Predictions of a model fitted to DFT for real and hypothetical materials (not simulated directly).

We ran ML-r2SCAN on TbMn<sub>2</sub>Si<sub>2</sub>C (P4/mmm) and found that its bare Drude plasma energy is 2.94 eV.
We ran ML-r2SCAN on Ba<sub>2</sub>AgZn<sub>4</sub>Ga<sub>3</sub> (P-4m2) and found that its bare Drude plasma energy is 4.12 eV.
When TiAu<sub>8</sub>Fe<sub>2</sub> (C2/m) is calculated with ML-r2SCAN, the bare Drude plasma energy is 3.42 eV.
We ran ML-r2SCAN on NbSbSe (P4mm) and found that its bare Drude plasma energy is 2.55 eV.
When Zr<sub>9</sub>V<sub>4</sub>S (Cmcm) is calculated with ML-r2SCAN, the bare Drude plasma energy is 1.81 eV.
We ran ML-r2SCAN on ScTc<sub>8</sub>P<sub>2</sub> (C2/m) and found that its bare Drude plasma energy is 3.37 eV.
When Nb<sub>2</sub>Zn<sub>8</sub>Pd<sub>15</sub>Pt<sub>15</sub> (P4/mmm) is calculated with ML-r2SCAN, the bare Drude plasma energy is 3.90 eV.
When BaLa<sub>4</sub>Zn<sub>2</sub> (P6/mmm) is calculated with ML-r2SCAN, the bare Drude plasma energy is 2.60 eV.